Estimates, from a fitted model

# ML-estimated band gap [eV]; ML-estimated total thermal conductivity [W/(m K)]; ML-estimated enthalpy of formation ΔH_f [eV/atom]; ML-estimated Debye temperature [K]; ML-estimated zero-frequency dielectric constant
K3V5H24O26 is 3.50, 1.29, -1.51, 340, 6.5
RbSmGeS4 (space group P212121) is 3.13, 1.02, -1.48, 210, 11.0
InCl<sub>0.3</sub>H<sub>0.7</sub>O<sub>2</sub> is 3.68, 2.91, -1.54, 330, 11.1
RbPr<sub>0.02</sub>Er<sub>0.98</sub>ZnSe<sub>3</sub> is 2.51, 1.13, -1.60, 190, 11.1
Mo0.1W0.9Se2 is 1.60, 25.1, -0.66, 240, 12.7
Cu1 I2 is 1.48, 1.48, -0.23, 130, 7.9
In<sub>0.95</sub>Ga<sub>0.05</sub>P is 1.43, 22.6, -0.35, 310, 12.5
Nb1 O4 P1 is 3.09, 3.63, -2.65, 450, 14.2